However they are worded, all statements below give machine-learned estimates of the named method's results, not calculations or measurements. Some random noise has been added.

Entry for the AuSn/Si(001) heterointerface hosting one Ge atom in place of a host Si atom (remark: an idealized interface): ML-predicted r2SCAN dopant segregation energy (positive if the dopant prefers the semiconductor interior to every interface site) = about -0.27 eV.
Going by ML-predicted r2SCAN, the segregation energy (final minus initial energy as the dopant leaves the semiconductor interior for the best interface site) for an interface between Lu3Si5 and Ge(110) containing a single S atom replacing Ge (remark: an idealized interface) should be -2.3 eV.
Note on interstitial Au at the buried interface of IrSi-covered Si(110) (remark: an idealized interface): interfacial segregation energy (energy at the preferred interface site, taking the semiconductor interior as zero) with ML-predicted r2SCAN is -2.27 eV.
With exchange and correlation described by ML-predicted r2SCAN, the interfacial segregation energy (energy at the preferred interface site, taking the semiconductor interior as zero) for the Te-on-Si substitution at the amorphous Dy0.9Si0.1O1.55/SiGe(001) interface (remark: an idealized interface; a learned potential made the glass) is about -0.6 eV.
Next is Zn occupying one Si site placed at the IrGe-on-SiGe(110) interface (remark: an idealized interface), where ML-predicted r2SCAN puts the best-site segregation energy (interface minus semiconductor interior) at -0.91 eV.
Note that the ML-predicted r2SCAN best-site segregation energy for Mg on the Si sublattice located at the Si(110)/NbH2 boundary (remark: an idealized interface) is about -2.42 eV.
The segregation energy (minimum dopant energy over interface sites minus its energy within the semiconductor) obtained with ML-predicted r2SCAN for an interstitial S atom at an interface site in the Ca/Si(111) stack (remark: an idealized interface) is -4.85 eV.
